Rough figures, taken from calculations and perturbed at random.

The approximate HSE energy of segregation to the interface from within GaN for substitutional In on the Al or Ga site at the AlN/GaN(0001) heterointerface (2.85×10¹⁴ cm⁻²) is -0.1 eV.
Q: What is the approximate HSE energy of segregation to the interface from within GaAs for substitutional Te on the As site at the Al0.25Ga0.75As/GaAs(001) interface (1.56×10¹⁴ cm⁻²)? A: -0.01 eV.
Note on Zn in place of Ge or Si at the interface of Si0.5Ge0.5 on Si(110) (0.6×10¹⁴ per cm²) (remark: the alloy is an ordered stand-in): energy of segregation to the interface from within Si0.5Ge0.5 with approximate r²SCAN is about 0.06 eV.
As for interstitial Cl at the In0.5Ga0.5As/InP(001) interface (1.43×10¹⁴ cm⁻²) (remark: a nearly equal site gives another shift), the energy of segregation to the interface from within In0.5Ga0.5As with approximate r²SCAN comes out at 0.22 eV.
The energy of segregation to the interface from within InP for substitutional C on the As or P site at the In0.5Al0.5As/InP(001) heterointerface (1.43×10¹⁴ cm⁻²), according to approximate r²SCAN, is about -0.19 eV.
For reference, the approximate r²SCAN E(impurity at interface) − E(impurity in bulk Si) for the fluorine interstitial defect at the interface formed by Si0.75Ge0.25 on the (110) face of silicon (1.19×10¹⁴ cm⁻²) (remark: the alloy is an ordered stand-in) is about -0.04 eV.
Approximate r²SCAN puts the E(impurity at interface) − E(impurity in bulk Si) for In in place of Si at the interface of GaP on Si(001) (0.84×10¹⁴ per cm²) at -0.88 eV.
The predicted energy of segregation to the interface from within In0.5Al0.5P for F as an interstitial at the interface of In0.5Al0.5P on In0.5Ga0.5P(001) (1.55×10¹⁴ per cm²), using approximate HSE, is 0.0 eV.
The entry for Be in place of Al or In at the interface of In0.5Al0.5As on InP(001) (0.72×10¹⁴ per cm²) records the approximate r²SCAN energy of segregation to the interface from within In0.5Al0.5As as about -0.11 eV.
[approximate r²SCAN] The E(impurity at interface) − E(impurity in bulk Ge) for interstitial Cu at the Ge/Si(110) interface (1.59×10¹⁴ cm⁻²) (remark: another sort of site lies lower) is about -0.46 eV.
Based on approximate HSE, the energy of segregation to the interface from within Si0.5Ge0.5 for the hydrogen interstitial defect at the interface formed by Si0.5Ge0.5 on the (001) face of silicon (1.69×10¹⁴ cm⁻²) (remark: the alloy is an ordered stand-in) is estimated at -0.13 eV.
As for interstitial Cu at the In0.5Al0.5As/InP(001) interface (1.43×10¹⁴ cm⁻²), the energy of segregation to the interface from within In0.5Al0.5As with approximate r²SCAN comes out at about -0.05 eV.
With approximate r²SCAN, the energy of segregation to the interface from within Al0.5Ga0.5As for substitutional Te on the As site at the Al0.5Ga0.5As/GaAs(001) interface (1.56×10¹⁴ cm⁻²) is -0.03 eV.
We report the approximate r²SCAN energy of segregation to the interface from within In0.5Ga0.5As for substitutional C on the As site at the In0.5Al0.5As/In0.5Ga0.5As(001) interface (0.72×10¹⁴ cm⁻²) as -0.2 eV.
What does approximate HSE give for the E(impurity at interface) − E(impurity in bulk Si) of Cu as an interstitial at the interface of Si on Si0.75Ge0.25(001) (1.66×10¹⁴ per cm²) (remark: the alloy is an ordered stand-in)? about -0.07 eV.
